{"formula": "non-crystalline C49Al21N16H14 (ρ = 2.224 g/cm³)", "xc": "ML-r2SCAN+rVV10", "remark": "a learned potential made the glass", "formation energy [eV per atom]": -0.18}
{"formula": "interface of Pb0.5Sr0.5TiO3 with La0.5Bi0.5Al0.25Sc0.75O3, (001) orientation, at the in-plane lattice constant of SrTiO3", "xc": "an ML model of a dielectric-dependent hybrid+SOC", "remark": "this method failed a lab check", "valence band lineup (Sr0.5Pb0.5TiO3 measured from La0.5Bi0.5Al0.25Sc0.75O3) [eV]": 0.25}
{"formula": "Ag2CaFe", "sg": "#123", "xc": "ML-DFT-r2SCAN", "free-carrier plasma frequency [eV]": 4.65}
{"formula": "AgGe3Pd3Te3", "sg": "#88", "xc": "ML-r2SCAN+rVV10", "estimated Eg [eV]": 0.00}
{"formula": "double-layer HgAsSe3", "xc": "ML-r2SCAN+rVV10", "remark": "this method failed a lab check", "energy per unit area required to separate the layers [J/m2]": 0.293}
{"formula": "ZrSn2O6", "sg": "Pbcn", "xc": "ML-r2SCAN, quasi-harmonic to first order", "mean linear thermal expansion coefficient at 300 K from r2SCAN [×10⁻⁶ K⁻¹]": 3.6}
{"formula": "CoHfSi", "sg": "#62", "xc": "ML-DFT-PBEsol", "shear modulus μ [GPa]": 112}
{"formula": "Cl4In", "sg": "#43", "xc": "ML-DFT-r2SCAN", "hole effective mass mh* [mₑ]": 11.2}
{"formula": "GeMo2O6Ru", "sg": "#12", "xc": "ML-DFT-r2SCAN", "estimated Eg [eV]": 0.14}
{"formula": "bismuth(0001)/molybdenum disilicide (001) interface", "xc": "ML-r2SCAN+rVV10", "remark": "this method failed a lab check", "reversible work per unit area to separate the interface into two free surfaces [J/m2]": 0.94}
{"formula": "TaZn5Ga4", "sg": "P4/mmm", "xc": "ML-DFT-r2SCAN", "free-carrier plasma frequency [eV]": 6.28}
{"formula": "silicon disulfide (SiS2)", "sg": "#122", "case": "P atom occupying a Si lattice site (PSi)", "xc": "ML-DFT-HSE06", "remark": "further charges may be stable", "(0/+1) defect level above the top of the valence band [eV]": 2.78}
{"formula": "Mn2CdGeSe4", "sg": "Pmn21", "case": "Mn vacancy, in the growth that favours it most", "xc": "ML-r2SCAN with HSE06 band edges", "remark": "further charges may be stable", "E_form (EF at midgap) [eV]": 0.38}
{"formula": "Ba2Cs2F3O8Rb3Ta2", "sg": "#143", "xc": "ML-DFT-r2SCAN", "electronic dielectric permittivity εel (r2SCAN meta-GGA)": 2.70}
{"formula": "titanium nitride (001)/corundum-type alumina(11−20) interface", "xc": "ML-r2SCAN+rVV10 with HSE06 band edges", "n-SBH [eV]": 2.53}
{"formula": "amorphous Al40Si33La27 oxide", "xc": "ML-DFT-HSE06", "remark": "a learned potential made the glass", "estimated gap with tail states [eV]": 5.58}
{"formula": "CdV2O6", "sg": "C2/m", "case": "In on Cd's site", "xc": "ML-DFT-HSE06", "remark": "further charges may be stable", "(0/+1) defect level above the top of the valence band [eV]": 2.76}
{"formula": "1L-WSe2/copper(100)", "xc": "ML-r2SCAN+rVV10", "rigid work of separation [J/m2]": 0.86}
{"formula": "CsPbSe4V", "sg": "#2", "xc": "ML-r2SCAN+rVV10", "shear modulus μ [GPa]": 7.2}
{"formula": "non-crystalline Si0.81Al0.19O0.41N", "xc": "ML-r2SCAN+rVV10", "remark": "a learned potential made the glass", "formation energy [eV per atom]": -1.60}
{"formula": "BaMnIn4BiP4", "sg": "P-43m", "xc": "ML-r2SCAN+rVV10", "E_form [eV per atom]": -0.38}
{"formula": "AsIn4P3", "sg": "#38", "case": "Li in an interstitial position (Li_i)", "xc": "ML-DD-RSH-CAM", "remark": "further charges may be stable", "(0/+1) defect level above the top of the valence band [eV]": 1.15}
{"formula": "HN2Nb4", "sg": "#160", "case": "(10-11) surface", "xc": "ML-DFT-PBEsol", "surface formation energy [J/m2]": 2.50}
{"formula": "AlIn2Rb3Te6", "sg": "#140", "case": "(101) surface", "xc": "ML-r2SCAN+rVV10", "surface formation energy [J/m2]": 0.36}